Surrogate-model predictions

| formula | space group | case | functional | remark | result |
|---|---|---|---|---|---|
| cubic diamond (C) | - | interstitial Fe next to interstitial Fe | estimated HSE06 | shallow levels aren't counted | ε(+1/0) referenced to the valence band edge 3.18 eV |
| In0.5Ga0.5As, with In and Ga in alternate (001) planes (the real alloy is mostly random) | - | nearest-neighbor pair of Y at a Ga site and Cl replacing an As atom | ML-predicted HSE06 | - | binding energy (positive if they attract) (Fermi level at the valence band's top) 0.39 eV |
| ZB GaAs | - | single Na atom replacing Ga paired with a single C interstitial at nearest-neighbour distance | estimated HSE06 | - | reaction energy gain for Na_Ga(-1) + C_i(0) → Na_Ga–C_i(-1) 1.13 eV |
| Si2N2O | Cmc21 | vanadium migration by the interstitial mechanism, orthorhombic, charge +3 | ML-predicted r²SCAN | - | migration barrier 0.9 eV |